- K3SF6 in Cmc21: ML-DFT-HSE06 estimated energy gap 3.33 eV
- PbAl2Cl8 in P2/c: ML-DFT-HSE06 estimated energy gap 5.51 eV
- ZrFePo in C2/c: ML-DFT-HSE06 estimated energy gap 0.79 eV
- Hf2O(PO4)2 in Cmce: ML-DFT-HSE06 estimated energy gap 6.87 eV
- LaAlSn6O16 in P2: ML-DFT-HSE06 estimated energy gap 2.89 eV
- AcP in P63/mmc: ML-G0W0 with spin-orbit coupling estimated energy gap 0.71 eV
- Cu2Al2Te3Se in C2: ML-DFT-HSE06 estimated energy gap 2.07 eV
- Rb2Sn4SCl8 in I4/m: ML-HSEsol estimated energy gap 3.22 eV